Estimates for ideal, clean interfaces

| compound | method | remark | work of separation [J/m²] |
|---|---|---|---|
| Pnma NiSi(001) on P-4m2 InGaSb2(100) [zincblende (110)] | ML-predicted r2SCAN+rVV10 | this method failed a lab check: work of separation | 1.2 |
| SiSe2(010) covered by Ni3P(110) | ML-predicted r2SCAN+rVV10 | this method failed a lab check: work of separation | 0.7 |
| YZn(100) covered by hexagonal C(0001) | ML-predicted r2SCAN+rVV10 | - | 1.4 |
| SrHfO3(001) covered by Co2FeSi(110) | ML-predicted r2SCAN+rVV10 | this method failed a lab check: work of separation | 1.9 |
| Al(110) covered by Co2Si(100) | ML-predicted r2SCAN+rVV10 | - | 4.6 |
| CaSb2O6(10-11) covered by NiGe(001) | ML-predicted r2SCAN+rVV10 | this method failed a lab check: work of separation | 1.4 |
| ZrSi(001) covered by V2C(110) | ML-predicted r2SCAN+rVV10 | - | 3.6 |
| NbFeSb(110) covered by Fe(100) | ML-predicted r2SCAN+rVV10 | this method failed a lab check: work of separation | 3.5 |
| TaNi2(112) covered by FePd(101) | ML-predicted r2SCAN+rVV10 | - | 4.1 |
| Pm-3m HoRh(111) on Im-3m Li(111) | ML-predicted r2SCAN+rVV10 | - | 2.2 |
| Ni3Si(100) covered by ErMg(110) | ML-predicted r2SCAN+rVV10 | - | 3.9 |
| Pnma GdScO3(001) on Pnma CaZrO3(001) | ML-predicted r2SCAN+rVV10 | - | 3.2 |
| F-43m BAs(110) on Pnma SnSe(100) | ML-predicted r2SCAN+rVV10 | - | 0.4 |
| BaZnO2(0001) covered by YGe3(001) | ML-predicted r2SCAN+rVV10 | this method failed a lab check: work of separation | 1.1 |
| I4/mmm Pr2O2Te(103) on Cmcm BaZnOS(010) | ML-predicted r2SCAN+rVV10 | - | 0.7 |
| P63/mmc Pm(0001) on P63/mmc MoTe2(0001) | ML-predicted r2SCAN+rVV10 | this method failed a lab check: work of separation | 1.9 |
| Li2PdO2(001) covered by MgV2O6(10-1) | ML-predicted r2SCAN+rVV10 | - | 0.7 |
| Pt(111) covered by LaH2(111) | ML-predicted r2SCAN+rVV10 | - | 3.8 |
| TaP(103) covered by CuAl2(211) | ML-predicted r2SCAN+rVV10 | - | 2.2 |
| ZnSiO3(100) covered by HoHg(111) | ML-predicted r2SCAN+rVV10 | this method failed a lab check: work of separation | 2.9 |
| MoN(10-11) covered by Mo(110) | ML-predicted r2SCAN+rVV10 | - | 4.3 |
| Im-3m Li(110) on I41/amd ZrSiO4(110) | ML-predicted r2SCAN+rVV10 | this method failed a lab check: work of separation | 1.4 |
| SrMg2N2(10-11) covered by RuAl(110) | ML-predicted r2SCAN+rVV10 | this method failed a lab check: work of separation | 1.4 |
| Pm-3m Ca3PN(110) on I-42d AgInTe2(110) | ML-predicted r2SCAN+rVV10 | - | 1.2 |
| Ag(100) covered by NdCd(111) | ML-predicted r2SCAN+rVV10 | - | 2 |
| Ba3V2O8(0001) covered by rhombohedral Al2O3(01-12) | ML-predicted r2SCAN+rVV10 | - | 0.8 |
| ZrTe3(001) covered by CoPt(001) | ML-predicted r2SCAN+rVV10 | - | 1.8 |
| BaZrO3(110) covered by NbO(110) | ML-predicted r2SCAN+rVV10 | this method failed a lab check: work of separation | 2.4 |
| CuZn(110)/anti-CdI2-structured Nb2C(0001) interface | ML-predicted r2SCAN+rVV10 | this method has passed no lab check, and failed one on pairs that react | 3.9 |
| CuS2(110) covered by Ir2P(110) | ML-predicted r2SCAN+rVV10 | - | 2.4 |
| P4/mmm FePt(100) on C2/c Nb2O5(100) | ML-predicted r2SCAN+rVV10 | this method failed a lab check: work of separation | 1.7 |
| Ca(001)/rutile-structured RuO2(101) interface | ML-predicted r2SCAN+rVV10 | this method has passed no lab check, and failed one on pairs that react | 3.8 |